Rh₃PtGa₂ in Fmm2, orthorhombic, (111) slab
functional: ML-RPBE
DFT-RPBE adsorption energy E_ads of H: -0.4 eV

film of HfSi on a-Al₂O₃
functional: ML-r²SCAN
remark: a learned potential made the glass; this method failed a lab check
effective gate work function φm,eff: 3.7 eV

β-AlIn0.5Ga0.5O3/β-Sc0.75In0.5Ga0.75O3 on β-Al0.75In0.5Ga0.75O3(−201)
functional: an ML model of a dielectric-dependent hybrid + SOC
remark: this method failed a lab check
conduction-band edge of β-Sc₀.₇₅In₀.₅Ga₀.₇₅O₃ above that of β-AlIn₀.₅Ga₀.₅O₃: 0.1 eV

LaScGe2O7 in C2, temperature: 300
functional: ML-r²SCAN
directionally averaged lattice thermal conductivity κl at 300 K for a monoisotopic composition (Peierls–Boltzmann equation, r2SCAN): 4 W/(m K)

La₂O₃ in C2/m, monoclinic, (010) slab, from the bulk band edges
functional: ML-r²SCAN
IP: 4.2 eV

cubic C(110) with an orthorhombic Ca₂SiO₄(010) overlayer, lattice match 2
functional: ML-r2SCAN+rVV10 with HSE06 band edges
valence-band edge of Ca₂SiO₄ above that of C: -1.3 eV

film of Zr₃Ta on a-HfO₂, with 2 O/nm² at the interface
functional: ML-r²SCAN
remark: a learned potential made the glass; this method failed a lab check
effective gate work function φm,eff: 3.6 eV

Y₃La(OH)₁₂ in Pm, monoclinic
functional: ML-HSE
estimated energy band gap: 5.7 eV